Surrogate-model predictions

HfO2 (Pca21), manganese–iron complex (Mn_Hf–Fe_Hf); ML-predicted HSE06 hybrid DFT (remark: shallow levels aren't counted); (0/−) acceptor level above the valence band 1.4 eV
Si, iron–chlorine complex (Fe_i–Cl_i); estimated HSE06 hybrid DFT; pair binding energy (energy released on pairing) for EF = Ev + Eg/2 0.44 eV
low quartz (SiO2), oxygen–fluorine complex (O_i–F_i); surrogate HSE06 hybrid DFT; pair binding energy (energy released on pairing) for EF = Ev + Eg/2 0.91 eV
4H-SiC (P63mc), Ga on C's site next to Re on C's site; estimated HSE06 hybrid DFT; pair binding energy (energy released on pairing) for neutral pair from neutral constituents 2.12 eV
GaN, scandium–calcium complex (Sc_Ga–Ca_Ga); ML-HSE06 hybrid DFT; pair binding energy (energy released on pairing) for p-type limit, EF = Ev 0.07 eV
θ-Al2O3, interstitial hafnium diffusion, charge state 0; surrogate r2SCAN meta-GGA; migration barrier 1.11 eV
CdTe, titanium–beryllium complex (Ti_Cd–Be_Cd); ML-estimated HSE06 hybrid DFT (remark: shallow levels aren't counted); (2+/+) double donor level above the valence band 0.8 eV
Ge, pair made of interstitial vanadium and vanadium on a lattice site; ML-estimated HSE06 hybrid DFT (remark: shallow levels aren't counted); (+/0) donor level above the valence band 0.39 eV